* As2CaGa [P6_3/mmc, #194]: ML-r²SCAN ρλ 25.6 ×10⁻¹⁶ Ω m²
* Sr2AgHgSnBi [P-3m1]: ML-r2SCAN+rVV10 ρλ 268 ×10⁻¹⁶ Ω m²
* IrMn2V [Fm-3m, #225]: ML-r²SCAN ρλ 15.3 ×10⁻¹⁶ Ω m²
* S5SiTi2 [C2/m, #12]: ML-r2SCAN+rVV10 ρλ 67 ×10⁻¹⁶ Ω m²
* Ir5Sr7 [C2/m, #12]: ML-r²SCAN ρλ 38.6 ×10⁻¹⁶ Ω m²
* C10Mg3PbPr3Ta6 [Pm-3m, #221]: ML-r²SCAN ρλ 24.9 ×10⁻¹⁶ Ω m²
* Au2CuGa [Amm2, #38]: ML-r²SCAN ρλ 10.7 ×10⁻¹⁶ Ω m²
* OSn2Ti [P4/nmm, #129]: ML-r²SCAN ρλ 15.4 ×10⁻¹⁶ Ω m²